Output of a DFT surrogate for materials that may not exist (not simulated directly):

crystal & theory & remark & work of adhesion W$_{ad}$ for rigid separation [J/m2] \\
\hline
Be$_3$Si/hafnium oxide, interfacial oxygen 4.5 nm⁻² & ML-r2SCAN & a learned potential made the glass & 3.79 \\
Zn$_3$Nb/zirconia & ML-r2SCAN & a learned potential made the glass & 1.17 \\
crystalline Hf$_3$TiC$_4$/alumina, interfacial oxygen 4.5 nm⁻² & ML-r2SCAN & a learned potential made the glass & 2.93 \\
crystalline Ta3Be on amorphous HfO2 with 7 O/nm² between them & ML-r2SCAN & a learned potential made the glass & 2.80 \\